Estimated by a model fitted to DFT

estimated r2SCAN+rVV10 predicts that Pnma GeS(100) on Pnma TlAgTe(101) has a W_sep of 0.4 J/m2.
estimated r2SCAN+rVV10 gives cubic TiN(100)/hexagonal YInO₃(101̄0) (remark: this method failed a lab check: work of separation) a W_sep of 1.3 J/m2.